Machine-learning estimates, not calculations

α-Al2O3 (R-3c, no. 167), Be–Ca complex (Be_Al–Ca_Al) | ML-predicted DFT-HSE06 | binding energy Eb (> 0 is attractive) for (Be_Al-Ca_Al)^2+ formed from Be_Al^+ + Ca_Al^+: 0.88 eV
HfO2 (Pca21), O on Hf's site next to Zr on Hf's site | ML-estimated DFT-HSE06 (remark: shallow levels aren't counted) | (+/2+) defect level above the top of the valence band: 1.03 eV
diamond-cubic Ge (Fd-3m, no. 227), Al–Co complex (Al_Ge–Co_i) | ML-estimated DFT-HSE06 | binding energy Eb (> 0 is attractive) for (Al_Ge-Co_i)^0 formed from Al_Ge^- + Co_i^+: 0.5 eV
wurtzite GaN (P63mc), interstitial O next to interstitial O | ML-DFT-HSE06 (remark: shallow levels aren't counted) | (+/2+) defect level above the top of the valence band: 0.32 eV
wurtzite ZnO (P6_3mc, no. 186), Li–Na complex (Li_Zn–Na_i) | ML-estimated DFT-HSE06 | binding energy Eb (> 0 is attractive) for (Li_Zn-Na_i)^0 formed from Li_Zn^- + Na_i^+: 0.83 eV
quartz (SiO2) (P3_221, no. 154), Re–Fe complex (Re_Si–Fe_i) | ML-estimated DFT-HSE06 | binding energy Eb (> 0 is attractive) for neutral defects: 0.96 eV
zincblende CdTe (F-43m, no. 216), vanadium hopping between interstitial positions, q = 0 | surrogate DFT-r2SCAN | migration barrier: 0.79 eV
baddeleyite (ZrO2), Be–Li complex (Be_Zr–Li_i) | ML-estimated DFT-HSE06 (remark: shallow levels aren't counted) | (+/2+) defect level above the top of the valence band: 0.53 eV
4H-SiC (P63mc), Mg on C's site next to Sn on C's site | estimated DFT-HSE06 | binding energy Eb (> 0 is attractive) for (Mg_C-Sn_C)^2+ formed from Mg_C^+ + Sn_C^+: 1.53 eV
diamond cubic Si, B–Pd complex (B_Si–Pd_Si) | ML-predicted DFT-HSE06 | binding energy Eb (> 0 is attractive) for neutral defects: 0.8 eV
h-BN (P6_3/mmc, no. 194), Sn–Cr complex (Sn_B–Cr_i) | ML-predicted DFT-HSE06 | binding energy Eb (> 0 is attractive) for (Sn_B-Cr_i)^0 formed from Sn_B^- + Cr_i^+: 2.33 eV
ZB GaAs, F–Sn complex (F_As–Sn_Ga) | surrogate DFT-HSE06 | binding energy Eb (> 0 is attractive) for neutral defects: 0.98 eV
CaF2 (Fm-3m, no. 225), La–Te complex (La_Ca–Te_F) | ML-DFT-HSE06 | binding energy Eb (> 0 is attractive) for n-type limit, EF = Ec: 0.56 eV
β-Ga2O3 (C2/m, no. 12), Li–K complex (Li_Ga–K_i) | estimated DFT-HSE06 | binding energy Eb (> 0 is attractive) for neutral defects: 4.01 eV
β-Si3N4 (P6_3/m, no. 176), B–P complex (B_Si–P_N) | ML-predicted DFT-HSE06 | binding energy Eb (> 0 is attractive) for neutral defects: 1.98 eV
α-quartz GeO2 (P3_121, no. 152), B hopping between interstitial positions, q = +3 | estimated DFT-r2SCAN | migration barrier: 0.85 eV
cubic ZnTe, Hf–vacancy complex (Hf_Zn–V_Te) | ML-predicted DFT-HSE06 | binding energy Eb (> 0 is attractive) for neutral defects: 0.67 eV
wurtzite AlN (P6_3mc, no. 186), Be–Sn complex (Be_Al–Sn_Al) | estimated DFT-HSE06 (remark: shallow levels aren't counted) | (2-/0) defect level above the top of the valence band: 4.96 eV
wurtzite BeO (P6_3mc, no. 186), B–Ga complex (B_Be–Ga_O) | estimated DFT-HSE06 | binding energy Eb (> 0 is attractive) for (B_Be-Ga_O)^+ formed from B_Be^+ + Ga_O^0: 1.73 eV